Neural-network predictions.

ML-r²SCAN+rVV10 with HSE06 band edges gives iridium ditelluride/monolayer h-BN (remark: this method failed a lab check) an n-type SBH of 3.79 eV.
ML-HSE06 hybrid DFT predicts that Sr3In2S6 (R3) has an estimated energy gap of 3.02 eV.
ML-r2SCAN meta-GGA predicts that AlF2ZrPd4 (R-3m) has a formation enthalpy of -1.44 eV atom⁻¹.
ML-r2SCAN meta-GGA gives the a-SiO2/Sn3Sb interface (remark: a learned potential made the glass) an unrelaxed W_sep of 0.05 J/m^2.
ML-r²SCAN+rVV10 predicts that amorphous Ge44Al27Te29 (remark: a learned potential made the glass) has an elastic modulus of 58 GPa.
ML-r2SCAN meta-GGA gives Hf2Pd on top of aluminum nitride (000-1) an interface energy of 1.73 J/m^2.
ML-r²SCAN+rVV10 predicts that a-SbSeS (atomic ratio Sb:Se:S = 43:23:34) (remark: a learned potential made the glass) has an elastic modulus of 19.6 GPa.
ML-G0W0 with spin-orbit coupling predicts that ZrSi2N4 (R-3m) has an estimated energy gap of 2.95 eV.